ML-r²SCAN+rVV10 gives AgGaSe₂ (101) [I4̄2d] with a RuB₂ (001) [Pmmn] overlayer (remark: this method failed a lab check) a work of separation W_sep of 1.69 J m⁻². ML-r²SCAN+rVV10 predicts that Ba₃P₂O₈ (0001) [R3̄m] with a NbSi₂ (0001) [P6₂22] overlayer (remark: this method failed a lab check) has a work of separation W_sep of 0.57 J m⁻². ML-r²SCAN+rVV10 predicts that Fm-3m NiSi2(110) on P63/mmc Ru(0001) (remark: this method failed a lab check) has a work of separation W_sep of 4.41 J m⁻². ML-r²SCAN+rVV10 gives Fm-3m TiC(100) on Fd-3m ScNi2(111) (remark: this method failed a lab check) a work of separation W_sep of 3.33 J m⁻².